Machine-learning estimates, not calculations

ML-r²SCAN+rVV10 gives Nb2Se3(10-1) on top of BaHI(001) (remark: this method failed a lab check: work of separation) a separation work of 0.26 J/m².